Estimated by a model fitted to DFT

We ran ML-r²SCAN+rVV10 on an Y₂BiO₂(001)/Ir₂Si(100) stack and found that its interfacial work of separation is 3.17 J m⁻².

When a Mo₅Si₃(110)/Zr₅Al₃C(101̄0) stack is calculated with ML-r²SCAN+rVV10, the interfacial work of separation is 3.68 J m⁻².

When a TiSi(001)/TmTl(100) stack is calculated with ML-r²SCAN+rVV10, the interfacial work of separation is 2.71 J m⁻².

When a Nb₃Ge(100)/PbTi₃O₇(100) stack is calculated with ML-r²SCAN+rVV10 (remark: this method failed a lab check: work of separation), the interfacial work of separation is 2.11 J m⁻².

We ran ML-r²SCAN+rVV10 on a TbMg(100)/CaMg₂N₂(101̄1) stack (remark: this method failed a lab check: work of separation) and found that its interfacial work of separation is 1.56 J m⁻².

We ran ML-r²SCAN+rVV10 on I4/mmm TiAl3(101) on Pm-3n Nb3Sn(100) and found that its interfacial work of separation is 3.53 J m⁻².

We ran ML-r²SCAN+rVV10 on Ag(001) on VSi-ended V3Si(001) (A15 structure) (remark: this method has passed no lab check, and failed one on pairs that react) and found that its interfacial work of separation is 2.58 J m⁻².

We ran ML-r²SCAN+rVV10 on a W₂B(101)/MgO(100) stack (remark: this method failed a lab check: work of separation) and found that its interfacial work of separation is 0.95 J m⁻².